Surrogate-model predictions.

When amorphous Nb51Sb19Se30 is calculated with ML-r2SCAN with HSE06's shift (remark: a learned potential made the glass; this method failed a lab check), the predicted Tauc gap is 2.0 eV.
We ran ML-r²SCAN on amorphous 56.4La2O3·29.1TiO2·9.4Al2O3·5.1Y2O3 (remark: a learned potential made the glass) and found that its static dielectric constant is 23.
We ran ML-r2SCAN+rVV10 on amorphous Sb8Te6Se86 (remark: a learned potential made the glass) and found that its formation energy is 0.1 eV/atom.
When amorphous Si63Hf37 oxide is calculated with ML-r²SCAN (remark: a learned potential made the glass), the static dielectric constant is 7.2.
When hexagonal SrPdO3 (space group P6322) is calculated with ML-r²SCAN, the mean electron mass is 3 electron masses.
We ran an ML model of a learned potential on amorphous Si0.64Sr0.22Ta0.14O1.023N0.551 and found that its density is 4.0 g/cm³.
We ran ML-r2SCAN+rVV10 on amorphous Al0.55Si0.35La0.1O0.855N0.547 (remark: a learned potential made the glass) and found that its formation energy is -2.4 eV/atom.
When InBi on AlN(10-10) is calculated with ML-r2SCAN with HSE06 band edges (remark: this method failed a lab check), the electron barrier is 2.7 eV.
We ran ML-r²SCAN on the GaN(000-1)–Ni2Ge interface and found that its interface energy is 1.8 J/m².
When monoclinic LiSn6Te15AtPb6 (space group P21) is calculated with ML-HSE, the predicted band gap is 0.3 eV.
We ran ML-r²SCAN on orthorhombic Sr3Ga3As5 (space group Fmmm) and found that its electronic permittivity is 10.
When interstitial barium diffusion in tetragonal BaPdTe (space group I41md) (path: the easiest) is calculated with ML-r2SCAN on a learned potential's paths, the migration barrier is 0.6 eV.